{"compound": "BaHf0.5Sn0.5O3/KTa0.75Nb0.25O3 on KTaO3(001)", "method": "an ML model of a dielectric-dependent hybrid + spin-orbit coupling", "remark": "this method failed a lab check", "band offset VBM(BaHf0.5Sn0.5O3) − VBM(KTa0.75Nb0.25O3) [eV]": -0.24}